README: all listed values are machine-learned estimates of what the stated method would give and should not be cited as calculations or measurements. Some random noise has been added.

In this work, the binding energy (positive if they attract) (between neutral defects) for the lanthanum–tin complex (La_Ga–Sn_Ga) in zinc blende GaAs at the ML-estimated HSE06 level is about 0.6 eV.
The ML-estimated HSE06 pairing energy (neutral defects, isolated defects minus complex) for a vacancy of Ga next to Fe on Ga's site in zinc-blende GaSb (F-43m) is about 0.49 eV.
ML-estimated HSE06 puts the E_bind for neutral defects (energy cost of separating the pair) for Co on Hf's site next to interstitial Na in HfO2 (Pca21) at 6.0 eV.
[ML-estimated HSE06] The association energy for neutral pair from neutral constituents (positive if bound) for a gold–copper defect pair (Au_Hf–Cu_i) in m-hafnium(IV) oxide is 4.51 eV.
Based on ML-estimated HSE06, the binding energy (positive if they attract) (between neutral defects) for the complex formed by a Ni interstitial defect and a substitutional F dopant in cubic diamond (C) is estimated at 7.3 eV.
